# ML estimates for known or invented materials (not calculations)

ML-r²SCAN with HSE06's shift run on amorphous Lu45Ta34Si21 oxide (remark: a learned potential made the glass; this method failed a lab check) finished: estimated Tauc gap = 5.1 eV